Estimates, from a fitted model

In Pb0.74Ag0.26Se, ML-estimated band gap is 0.02 eV.
yeah Tl0.25K0.75Br has an ML-estimated band gap of 5.23 eV